According to ML-DFT (r2SCAN), the (12-30) surface of In7Ga3Sn3W3 (P63) has a γ_surf of 0.76 J/m2.
At the ML-DFT (r2SCAN) level, a WIr/Ga2AsSb(110) Schottky junction shows an areal energy density of the interface of 1.05 J/m2.
According to ML-HSE06+SOC, the In0.125Ga0.875As0.6875P0.3125–InxGa1−xP (x = 0.8125) heterointerface, (001) orientation, at the in-plane lattice constant of InP (remark: this method failed a lab check) has a conduction band offset of the second layer with respect to the first layer of 0.07 eV.
According to ML-GW (G0W0@r²SCAN), Ag2MgSnSe4 (I-4, no. 82) has a predicted Eg of 1.39 eV.
At the ML-r²SCAN+rVV10 level, Sr8Ag14SnTe14Se2 (P-3m1, no. 164) (remark: without LO-TO splitting) shows a highest Γ-point phonon frequency of 175 1/cm.
According to ML-DFT (r2SCAN), LaGa2 on AlSb(001) has an areal energy density of the interface of 0.06 J/m2.
At the ML-r²SCANh level, BaC2 (Cmmm, no. 65) shows an optical permittivity ε_opt of 3.51.
At the ML-r²SCAN+rVV10 level, bcc K(110) on a cubic LuRh2(110) substrate (remark: this method failed a lab check) shows an interface separation energy of 1.25 J/m2.
According to ML-DFT (r2SCAN), the (010) surface of Hf5Ge4 (Pnma) has a WF of 4.91 eV.
According to ML-DFT (r2SCAN), Mg7In2Ga (P3m1) has a formation energy per atom of -0.09 eV atom⁻¹.
At the ML-r²SCAN+rVV10 level, the (33-1) surface of GaAlSe3 (Cc) shows a γ_surf of 0.57 J/m2.
According to ML-r²SCAN+rVV10 with HSE06 band edges, the TeO2(100)/TiAl(101) interface has an n-type SBH of 1.63 eV.
At the ML-DFT (r2SCAN) level, hafnium in silver at 700 K shows an intergranular segregation free energy of -0.08 eV.
According to ML-r²SCAN+rVV10, orthorhombic Ru4Si3(001) on a cubic Cu3TaSe4(110) substrate (remark: this method failed a lab check) has an interface separation energy of 1.53 J/m2.
According to ML-HSE06+SOC, the InAs1−xPx (x = 0.4375)–InxGa1−xAs (x = 0.4375) heterointerface, (001) orientation, at the in-plane lattice constant of InAs (remark: this method failed a lab check) has a conduction band offset of the second layer with respect to the first layer of -0.12 eV.
At the ML-DFT (r2SCAN) level, Ba3Sc2Bi3 (Immm) shows a bulk modulus of 32.1 GPa.